Ti2SnO6 (space group P63/mcm); ML-r2SCAN+rVV10; rigidity modulus: 101 GPa
HfPbO4 (space group P21212); ML-r2SCAN; rigidity modulus: 64 GPa
VFe2SbPt2O12 (space group Immm); ML-r2SCAN+U; rigidity modulus: 98 GPa
RbAsBrF3 (space group P-1); ML-r2SCAN; rigidity modulus: 6.3 GPa